Formula & Method & Remark & n-type SBH [eV] \\
\hline
monolayer Bi2Te3 on TiSe2 & ML-r²SCAN+rVV10 with HSE06 band edges & this method failed a lab check & 0.26 \\
1L-GeS contacted by NiTe2 & ML-r²SCAN+rVV10 with HSE06 band edges & this method failed a lab check & 1.35 \\
1L-GeSe contacted by Co(0001) & ML-r²SCAN+rVV10 with HSE06 band edges & this method failed a lab check & 0.98 \\
1L-MoSSe (S side down) contacted by Ir(111) & ML-r²SCAN+rVV10 with HSE06 band edges & this method failed a lab check & 0.71 \\